Rough figures, taken from calculations and perturbed at random.

What does approximate r²SCAN+rVV10 with HSE06 band edges give for the CBO (CaSe relative to ZnAl2O4) of the calcium selenide (100)/zinc aluminate (100) heterojunction? about -0.17 eV.
Q: What is the approximate r²SCAN+rVV10 with HSE06 band edges CBO (ZrO2 relative to SrCO3) for the ferroelectric orthorhombic zirconia (100)/strontium carbonate (101) heterojunction? A: about -0.43 eV.
Within the approximate r²SCAN+rVV10 with HSE06 band edges approximation, the CBO (B6O relative to MoS2) for the boron suboxide (0001)/hexagonal molybdenum disulfide (0001) heterojunction takes the value -0.9 eV.
We report the approximate r²SCAN+rVV10 with HSE06 band edges CBO (CdS relative to OsSb2) for the hexagonal cadmium sulfide (11-20)/osmium diantimonide (010) heterojunction as about -0.27 eV.
Modelling P-43m Cu3NbSe4(110) on Pn-3m SiC2N4(110) with approximate r²SCAN+rVV10 with HSE06 band edges, one finds that the CBO (Cu3NbSe4 relative to SiC2N4) is about -2.76 eV.
The approximate r²SCAN+rVV10 with HSE06 band edges functional places the CBO (BaHfN2 relative to InSe) for the BaHfN2 (001)/indium monoselenide (0001) (P-6m2) heterojunction at 1.85 eV.
